ML estimates for possibly hypothetical materials (not first-principles results):

We ran ML-r2SCAN on HfZr2ScCuNiPt2 (Pmm2) and found that its plasma frequency ω_p is 3.29 eV.
We ran ML-r²SCAN+rVV10 on Cmce Ga(001) on Pca21 HfO2(100) (remark: this method failed a lab check) and found that its work of separation is 0.69 J/m2.
We ran ML-r2SCAN on the Zn_Ni–Ni_Zn double antisite in CaNbZn4Ni (P4/mmm) (charge: 0) and found that its formation energy of a close antisite pair is 0.65 eV.
We ran ML-r²SCAN+rVV10 with HSE06 band edges on Fm-3m LiI(110) on Fd-3m Bi2Sn2O7(110) and found that its valence band offset of the film with respect to the substrate is 1.37 eV.
When KSr4(BO3)3 (Ama2) is calculated with ML-HSE06, the electronic part of the relative permittivity (ε_el) is 2.85.
We ran ML-r2SCAN on CaZrSc3Mo3O15 (Pm-3m) and found that its ε(0) is 69.
When a (001)-oriented MgMn40V7Cr28As4 surface (P2/m) is calculated with ML-RPBE, the DFT (RPBE) adsorption energy for H* is -0.31 eV.
When FeAs (I41md) is calculated with ML-r²SCAN, quasi-harmonic to first order, the r²SCAN orientation-averaged coefficient of linear thermal expansion at 300 K is 11.6 ppm/°C.
We ran ML-r2SCAN on a (001)-oriented MgCl2·2H2O surface (C2/m) and found that its ionisation energy is 7.66 eV.
We ran ML-r²SCAN+rVV10 with HSE06 band edges on Fe(100)/1L WSSe (S side down) (remark: this method failed a lab check) and found that its Schottky barrier to the conduction band is 0.44 eV.
We ran ML-r2SCAN on K4CuIn5Se10 (I-4) and found that its ε(0) is 10.9.
When a-P-Ta (27 at.% Ta, balance P) is calculated with ML-r2SCAN (remark: a learned potential made the glass), the density is 7.25 g/cm^3.
When Na5(CN2)2 (P4bm) is calculated with ML-r²SCAN+rVV10, the shear modulus of elasticity is 18.9 GPa.
We ran ML-r2SCAN on the Zr3Si2/AlGaAs2(001) interface and found that its energy per unit interface area is 0.28 J/m2.
When a neutral titanium-site vacancy in Ra4MnTiO8 (Cmmm) (Ti-rich conditions) is calculated with ML-r²SCAN+U, the ΔE_f is 13.16 eV.
When Fm-3m CaO(100) on Pmc2_1 ScAlN2(010) [wurtzite (10-10)], fit 3 is calculated with ML-r²SCAN+rVV10 (remark: this method failed a lab check), the work of separation is 1.17 J/m2.
When C12H17Cl2NF4 (P-1) is calculated with ML-r²SCAN+rVV10, the hole eff. mass is 12.2 m_e.
We ran ML-r²SCAN with hybrid band edges on GaN covered by La0.8Hf0.2O1.6 (remark: a learned potential made the glass; this method failed a lab check) and found that its conduction-edge offset (insulator relative to the semiconductor) is 1.79 eV.
When Au(111)/1L MoSSe (Se side down) is calculated with ML-r²SCAN+rVV10 with HSE06 band edges (remark: this method failed a lab check), the Schottky barrier to the conduction band is 0.92 eV.
When an isolated Bi impurity in W (Pm-3n) is calculated with ML-r2SCAN, the enthalpy of dissolution of the solute from its elemental form is 3.85 eV.
When 4H-SiC covered by Y0.8Si0.2O1.16P0.29 is calculated with ML-r²SCAN with hybrid band edges (remark: a learned potential made the glass; this method failed a lab check), the conduction-edge offset (insulator relative to the semiconductor) is 0.50 eV.
When Mg29Zn8Sc2O40 (Pmm2) is calculated with ML-r2SCAN, the shear modulus of elasticity is 114 GPa.
We ran ML-r2SCAN on nickel containing dissolved magnesium at 850 kelvin and found that its ΔG_seg (bulk → GB) is -0.55 eV.
We ran ML-HSE06 + SOC on the Mg0.125Cd0.125Zn0.75O–GaN heterointerface, (0001) orientation, at the in-plane lattice constant of AlN (remark: this method failed a lab check) and found that its conduction band offset of the second layer with respect to the first layer is 0.58 eV.